Values estimated by a neural network for possibly hypothetical materials (not first-principles results):

With ML-r2SCAN shifted to the HSE06 gap, we obtain for In2SnF6 (space group P-3m1) an α_dir(589 nm) of 0.0 per μm.